Ni (111) deposited on B-terminated ReB2 (0001) / ML-r2SCAN+rVV10 (remark: this method failed a lab check) / work of separation: 3.79 J/m²
CuPd (110) deposited on BaO (001) / ML-r2SCAN+rVV10 (remark: this method failed a lab check) / work of separation: 1.08 J/m²
CuZn (110) deposited on Li3PO4 (110) / ML-r2SCAN+rVV10 (remark: this method failed a lab check) / work of separation: 0.43 J/m²
La (001) deposited on PbF2 (111) / ML-r2SCAN+rVV10 (remark: this method failed a lab check) / work of separation: 1.95 J/m²
Cu (001) deposited on LiNbO3 (11−20) / ML-r2SCAN+rVV10 (remark: this method failed a lab check) / work of separation: 0.99 J/m²
Au (001) deposited on ZrSi (210) / ML-r2SCAN+rVV10 (remark: this method failed a lab check) / work of separation: 2.78 J/m²
La (111) deposited on C-terminated W2C (110) / ML-r2SCAN+rVV10 (remark: this method failed a lab check) / work of separation: 3.25 J/m²
Pt3Sn (111) deposited on V-terminated SrVO3 (001) / ML-r2SCAN+rVV10 (remark: this method failed a lab check) / work of separation: 1.18 J/m²
Fe(110) on CaMoO4(112) (scheelite structure) / ML-r2SCAN+rVV10 (remark: this method failed a lab check) / work of separation: 1.22 J/m²
Mg (0001) deposited on BaF2 (110) / ML-r2SCAN+rVV10 (remark: this method failed a lab check) / work of separation: 0.40 J/m²
Rh (111) deposited on BaWO4 (001) / ML-r2SCAN+rVV10 (remark: this method failed a lab check) / work of separation: 0.82 J/m²
Al(111) on La2SiO5(−101) (X1 oxyorthosilicate structure) / ML-r2SCAN+rVV10 (remark: this method failed a lab check) / work of separation: 0.93 J/m²
Cr (110) deposited on SrSnO3 (001) / ML-r2SCAN+rVV10 (remark: this method failed a lab check) / work of separation: 3.26 J/m²
W (110) deposited on Nb2C (01−12) / ML-r2SCAN+rVV10 (remark: this method failed a lab check) / work of separation: 4.27 J/m²
Cu (001) deposited on CaZrO3 (001) / ML-r2SCAN+rVV10 (remark: this method failed a lab check) / work of separation: 1.19 J/m²
Ca (001) deposited on Li-terminated LiAlO2 (101) / ML-r2SCAN+rVV10 (remark: this method failed a lab check) / work of separation: 0.83 J/m²
Co (0001) deposited on Mo2N (100) / ML-r2SCAN+rVV10 (remark: this method failed a lab check) / work of separation: 3.73 J/m²
Ir (111) deposited on PbF2 (110) / ML-r2SCAN+rVV10 (remark: this method failed a lab check) / work of separation: 0.69 J/m²
CuAu(101) on Hf-ended SrHfO3(101) (orthorhombic perovskite structure) / ML-r2SCAN+rVV10 (remark: this method failed a lab check) / work of separation: 1.19 J/m²
Au (111) deposited on AlF3 (01−12) / ML-r2SCAN+rVV10 (remark: this method failed a lab check) / work of separation: 0.30 J/m²
Cu3Au (111) deposited on Ta2O5 (110) / ML-r2SCAN+rVV10 (remark: this method failed a lab check) / work of separation: 0.95 J/m²
Cd (0001) deposited on Na2O (110) / ML-r2SCAN+rVV10 (remark: this method failed a lab check) / work of separation: 0.85 J/m²
Cu (001) deposited on CaCO3 (10−14) / ML-r2SCAN+rVV10 (remark: this method failed a lab check) / work of separation: 0.63 J/m²
Ce(111) on W-ended WC(0001) (tungsten carbide structure) / ML-r2SCAN+rVV10 (remark: this method failed a lab check) / work of separation: 3.45 J/m²
Pd(111) on TaN-ended TaN(0001) (ε-TaN structure) / ML-r2SCAN+rVV10 (remark: this method failed a lab check) / work of separation: 2.57 J/m²
CuZn (110) deposited on HfSiO4 (101) / ML-r2SCAN+rVV10 (remark: this method failed a lab check) / work of separation: 1.11 J/m²
Ca(111) on SiC(10−10) (4H structure) / ML-r2SCAN+rVV10 (remark: this method failed a lab check) / work of separation: 2.62 J/m²
W (110) deposited on Mg-terminated KMgF3 (001) / ML-r2SCAN+rVV10 (remark: this method failed a lab check) / work of separation: 0.59 J/m²
In (101) deposited on KCl (001) / ML-r2SCAN+rVV10 (remark: this method failed a lab check) / work of separation: 0.25 J/m²
V (110) deposited on MoN (10−11) / ML-r2SCAN+rVV10 (remark: this method failed a lab check) / work of separation: 5.23 J/m²
Zr(0001) on Zr-ended CaZrO3(010) (orthorhombic perovskite structure) / ML-r2SCAN+rVV10 (remark: this method failed a lab check) / work of separation: 2.17 J/m²
Tl (0001) deposited on Pd2Si (10−11) / ML-r2SCAN+rVV10 (remark: this method failed a lab check) / work of separation: 1.56 J/m²